compound; symmetry; case; theory; remark; result
AlIn2GaSb2As2; P-1; In on Ga's site, in the growth that favours it most; ML-r2SCAN+rVV10 with HSE06 band edges; further charges may be stable; energy of defect formation with the Fermi level at the gap centre 0.0 eV
a-Nb0.44Ti0.38La0.18Ox; -; -; ML-r2SCAN+rVV10; a learned potential made the glass; density 4.7 g/cc
Ca3TiO5 (1 1 -1) surface; No. 1; -; ML-r²SCAN; -; IP 4.8 eV
Ta2Be14Ge7Ru15Au (01-14) surface; No. 156; -; ML-r²SCAN; -; workfunction 4.7 eV